# Estimates from a network trained on simulations for known or invented materials (not simulated directly)

compound; space group; method; result
Ga₂RhZr; Cmcm, no. 63; ML-r2SCAN; absorptive part of the interband relative permittivity at 3 eV 13.4
NaF₂; Pbca, no. 61; ML-r2SCAN and HSE06; strongest IR peak position 336 cm-1
La₄SiPS₂; P2/m, no. 10; ML-r2SCAN+rVV10; real permittivity ε′ at 633 nm 4.5
TlPbMnBr5; C2/c; ML-r2SCAN+U+rVV10; energy separation to the next valence band of the same spin 0.048 eV